Machine-learning estimates, not calculations

According to ML-r²SCAN+rVV10, I4/mmm WSi2(001) on Cmce KO(010) (remark: this method failed a lab check: work of separation) has a W_sep of 2.23 J m⁻².

According to ML-r²SCAN+rVV10, C2/c BiVO4(110) on P-3m1 CaZn2As2(10-11) has a W_sep of 0.71 J m⁻².